Values estimated by a neural network for known or invented materials

Compound  Space group  Case  Functional  Remark  Result
cubic gallium phosphide (111)B with a tetragonal Y₂BiO₂ (101) overlayer, lattice match 3  -  -  ML-r2SCAN+rVV10 with HSE06 band edges  this method failed a lab check  electron barrier 1.40 eV
ThInGa₃SrN₆  No. 1  -  ML-PBEsol  -  electronic permittivity 6.96
monolayer antimonene on NbN(100)  -  -  ML-r2SCAN+rVV10 with HSE06 band edges  this method failed a lab check  electron barrier 0.53 eV
monoclinic Nb₂Se₃ (101̄) grown on perovskite lanthanum rhodate (001)  -  -  ML-r2SCAN+rVV10  this method failed a lab check  work of separation 1.14 J/m²
MoGaCuO₅  No. 7  -  ML-r2SCAN  -  static permittivity 21.9
Al₂Nb₂C  No. 194  -  ML-r2SCAN  -  energy of formation -0.45 eV/atom
C30H22N4O8  P-1  -  ML-r2SCAN+rVV10  -  mean electron mass 7.2 m_e
InNiLa(101̄0)  No. 189  -  ML-RPBE  -  adsorption energy of H by RPBE -0.50 eV
SnNi₅S  No. 123  -  ML-r2SCAN+D4  -  bulk modulus 179 GPa
MnFe3B4  Pm  B migration by the interstitial mechanism, path: the easiest  ML-r2SCAN on a learned potential's paths  -  migration barrier 1.15 eV
Cr  Im-3m  dilute Ag solute  ML-r2SCAN  -  heat of solution from its element 1.91 eV
tin (100) on strontium molybdate(IV) (110)  -  -  ML-r2SCAN+rVV10  this method failed a lab check  work of separation 1.03 J/m²
Sb₂O₃(100)  No. 62  -  an ML model of the study of adsorption in HSE06 (starting from r2SCAN's structures)  -  adsorption energy of NH3 by HSE06 -0.43 eV
CuCa₂TeS₆  No. 14  -  ML-HSE06  -  predicted band gap 0.42 eV
La2PdO4  P4/ncc  -  ML-HSE06  -  electronic permittivity 4.75
HfCa₂O₄(001)  No. 138  -  ML-r2SCAN  -  surface energy 1.02 J/m2